Estimated by a model fitted to DFT

1. monoclinic HfO2 [P21/c], one Ni atom in an interstitial position paired with substitutional Ti on the Hf site at nearest-neighbour distance: ML-HSE06 Fermi-level-dependent binding energy at the host's own trapped hole's level 0.23 eV
2. ZB InP, Ge in place of one In atom paired with a Se atom occupying a P site: ML-predicted HSE06 (remark: shallow levels aren't counted) ε(+2/0) referenced to the valence band edge 1.28 eV
3. monoclinic ZrO2, complex of W in place of one Zr atom and a Ni_i interstitial: estimated HSE06 pair binding energy (W_Zr(+2) + Ni_i(+1) → W_Zr–Ni_i(+3)) -0.15 eV
4. hafnon, HfSiO4, Be occupying one Si site paired with one Be atom in place of a host Si atom at nearest-neighbour distance: estimated HSE06 pair binding energy at total charge -3 -0.11 eV
5. In2O3 [Ia-3], -2 state of C_O + V_O complex, bixbyite: ML-predicted HSE06 migration energy 2.85 eV
6. h-BN [P63/mmc], single Al atom replacing B immediately neighbouring one Cu atom in an interstitial position: ML-estimated HSE06 defect-pair binding energy for Al_B(0) + Cu_i(-1) → Al_B–Cu_i(-1) 2.15 eV
7. hexagonal La2O3, Sc occupying one La site and a single C atom replacing O side by side: ML-predicted HSE06 (remark: shallow levels aren't counted) distance of the +4/+2 level below the conduction band 2.37 eV
8. α-Al2O3, empty O lattice site with Li at a site normally held by Al as its nearest neighbour: estimated HSE06 (remark: shallow levels aren't counted) ε(+2/+1) referenced to the valence band edge 0.57 eV